Surrogate-model predictions for materials that may not exist

ML-r2SCAN0 run on KAl(CO₃)₂ (space group No. 148) (remark: without LO-TO splitting) finished: highest optical phonon frequency at Γ = 1553 cm-1
ML-r2SCAN+U run on Cu2Ta4O11 (space group P21), (110) surface finished: γ_surf = 1.13 J m⁻²
ML-r2SCAN+rVV10 with HSE06 band edges run on trigonal PtSe₂(0001) contact to cubic Xe(110) (remark: this method failed a lab check) finished: n-type SBH = 3.83 eV
ML-r²SCAN run on Y₄Zn₃B₄Ir₉ (space group No. 139) finished: shear modulus = 96 GPa
ML-HSE06 run on C₄H₆SnN₃ (space group No. 122), nitrogen vacancy (remark: further charges may be stable) finished: (0/−) charge transition level above the VBM = 2.97 eV
ML-r2SCAN+rVV10 with HSE06 band edges run on Cmcm Ta3N5(110) on Cmcm Sr2Ta2O7(010) finished: valence-band offset (Ta₃N₅ minus Sr₂Ta₂O₇) = 2.69 eV
ML-r2SCAN+rVV10 run on KLiBa₂Ge₄Te (space group No. 111) finished: shear modulus = 15.3 GPa
ML-HSE06 run on Ta₂Te₂O₁₁ (space group No. 44), tellurium-site iron (remark: further charges may be stable) finished: (0/−) charge transition level above the VBM = 0.70 eV
ML-HSE06 + spin-orbit coupling run on Si₁₋ₓGeₓ (x = 0.1875)/In₀.₁₂₅Al₀.₈₇₅P₀.₆₂₅Sb₀.₃₇₅ heterojunction grown on GaAs(110) (remark: this method failed a lab check) finished: valence-band offset (Si₀.₈₁₂₅Ge₀.₁₈₇₅ minus In₀.₁₂₅Al₀.₈₇₅P₀.₆₂₅Sb₀.₃₇₅) = 0.05 eV
ML-r2SCAN+rVV10 run on ordered CdI₁.₅Br₀.₅ (space group No. 164) finished: effective mass of electrons = 0.41 m0
ML-r²SCAN run on NbTaGe (space group P-62m) finished: incompressibility = 200 GPa
ML-HSE06 + spin-orbit coupling run on Ge/InₓAl₁₋ₓP (x = 0.25) heterojunction grown on Zn₀.₁₂₅Cd₀.₈₇₅Se(001) (remark: this method failed a lab check) finished: conduction-band offset (In₀.₂₅Al₀.₇₅P minus Ge) = 0.34 eV